Neural-network predictions for materials that may not exist:

[ML-r²SCAN with hybrid band edges] a-Ta₀.₉Al₀.₁O₂.₄/ML MoS₂ (remark: a learned potential made the glass; this method failed a lab check): conduction-band offset ΔEc (barrier for electrons) = 1.15 eV